Properties predicted by machine learning for real and hypothetical materials (not calculations):

Calculations on CaILi (P4/nmm, tetragonal) with ML-r²SCAN yield a bulk modulus of 19.7 GPa.
Calculations on Cmc21 Al4CO4(110) on P63mc ZnO(0001)B, fit 2 with ML-r2SCAN+rVV10 (remark: this method failed a lab check) yield a work of separation of 2.12 J/m².
Calculations on a native Ta interstitial in Ni2O7Ta2 (C2/m, monoclinic) with ML-DD-RSH-CAM (remark: further charges may be stable) yield a transition level above valence band (0/-1) of 5.27 eV.
Calculations on Ag3La2Pd2Zn4(110) (I-4m2, tetragonal) with ML-r²SCAN yield a surface energy of 1.02 J/m2.
With ML-r²SCAN, we obtain for amorphous Sb13Y9Te44S34 (remark: a learned potential made the glass) a static dielectric constant of 28.5.
Calculations on a N dopant on an O site in FInO4RaSr2 (I4/mcm, tetragonal) with ML-r2SCAN with HSE06 band edges (remark: further charges may be stable) yield a transition level above valence band (0/-1) of 2.29 eV.
Calculations on TaC(100)/ML SnSe with ML-r2SCAN+rVV10 with HSE06 band edges (remark: this method failed a lab check) yield an electron barrier of 0.36 eV.
With ML-r²SCAN, we obtain for C10H12N2O8S2(10-2) (P-1, triclinic) a surface energy of 0.14 J/m2.
Calculations on Ga4Ni9Ru9V2(113) (P4/mmm, tetragonal) with ML-RPBE yield an adsorption energy of H by RPBE of -0.65 eV.
Calculations on the BaTiO3–Ba0.5Sr0.5HfO3 heterointerface on SrSnO3(001) with an ML model of a dielectric-dependent hybrid + SOC (remark: this method failed a lab check) yield a hole barrier from the first layer into the second of 0.82 eV.
With ML-r²SCAN, we obtain for CaO6TeTi (P2_1, monoclinic) an electronic permittivity of 3.99.
Calculations on the NbCrN/InAs(001) interface with ML-r2SCAN with HSE06 band edges (remark: this method failed a lab check) yield an electron barrier of -0.47 eV.